At room temperature the ML-estimated fundamental gap of Al3AuO6 is approximately 3.56 electron volts.